Machine-learning estimates, not calculations

Q: What does ML-predicted r2SCAN+rVV10 give for Nb2C(011) [Pnma] deposited on MnPS3(001) [C2/m] (remark: this method failed a lab check: work of separation)?
A: The work of separation is 1.79 J/m².

Task: estimate the ML-predicted r2SCAN+rVV10 result for Im-3m Nb(110) on P-1 Mg2V2O7(001) (remark: this method failed a lab check: work of separation).
Answer: work of separation 2.02 J/m²

Q: What does ML-predicted r2SCAN+rVV10 give for RbF(100) [Fm-3m] deposited on MgAl2O4(100) [Fd-3m]?
A: The work of separation is 1.29 J/m².

Q: What does ML-predicted r2SCAN+rVV10 give for WN(10-12) [P-6m2] deposited on Ti3AlC(100) [Pm-3m]?
A: The work of separation is 4.77 J/m².

Task: estimate the ML-predicted r2SCAN+rVV10 result for C2/m Pt3Si(10-1) on Fm-3m Rh(110).
Answer: work of separation 4.05 J/m²

Q: What does ML-predicted r2SCAN+rVV10 give for Ir2Si(001) [Pnma] deposited on Hf(10-10) [P63/mmc]?
A: The work of separation is 4.99 J/m².

Task: estimate the ML-predicted r2SCAN+rVV10 result for MgB2(10-10) [P6/mmm] deposited on Sr4P2O(110) [I4/mmm] (remark: this method failed a lab check: work of separation).
Answer: work of separation 1.3 J/m²

Task: estimate the ML-predicted r2SCAN+rVV10 result for RuSi(100) [P213] deposited on YTaO4(001) [P2/c].
Answer: work of separation 1.14 J/m²